Values estimated by a neural network for possibly hypothetical materials

Q: What does an ML model of a dielectric-dependent hybrid with spin–orbit coupling give for KTaO3/Ba0.5Pb0.5HfO3 on NdScO3(001) (remark: this method failed a lab check)?
A: The hole barrier from the first layer into the second is -0.68 eV.

Q: What does an ML model of a dielectric-dependent hybrid with spin–orbit coupling give for the junction between β-Al₀.₅In₀.₂₅Ga₁.₂₅O₃ and β-Al₀.₅In₀.₅GaO₃ on β-Al₀.₇₅Ga₁.₂₅O₃(010) (remark: this method failed a lab check)?
A: The hole barrier from the first layer into the second is -0.13 eV.

Q: What does an ML model of a dielectric-dependent hybrid with spin–orbit coupling give for KTa0.25Nb0.75O3/KNbO3 on KTaO3(001) (remark: this method failed a lab check)?
A: The hole barrier from the first layer into the second is -0.05 eV.

Q: What does an ML model of a dielectric-dependent hybrid with spin–orbit coupling give for the junction between Sr₀.₅Pb₀.₅ZrO₃ and PbHfO₃ on K₀.₅Na₀.₅TaO₃(001) (remark: this method failed a lab check)?
A: The hole barrier from the first layer into the second is 0.27 eV.

Q: What does an ML model of a dielectric-dependent hybrid with spin–orbit coupling give for the junction between β-Al₁.₅In₀.₅O₃ and β-Al₁.₂₅In₀.₅Ga₀.₂₅O₃ on β-Ga₂O₃(−201) (remark: this method failed a lab check)?
A: The hole barrier from the first layer into the second is -0.16 eV.

Q: What does an ML model of a dielectric-dependent hybrid with spin–orbit coupling give for the junction between SrHfO₃ and BaHf₀.₅Sn₀.₅O₃ on Ba₀.₅Pb₀.₅Hf₀.₅Ti₀.₅O₃(001) (remark: this method failed a lab check)?
A: The hole barrier from the first layer into the second is 0.11 eV.

Q: What does an ML model of a dielectric-dependent hybrid with spin–orbit coupling give for β-Al0.75Ga1.25O3/β-In0.5Ga1.5O3 on β-Ga2O3(001) (remark: this method failed a lab check)?
A: The hole barrier from the first layer into the second is -0.18 eV.

Q: What does an ML model of a dielectric-dependent hybrid with spin–orbit coupling give for LaLu0.75Y0.25O3/K0.5Na0.5TaO3 on Ca0.5Pb0.5Sn0.5Ti0.5O3(001) (remark: this method failed a lab check)?
A: The hole barrier from the first layer into the second is 0.59 eV.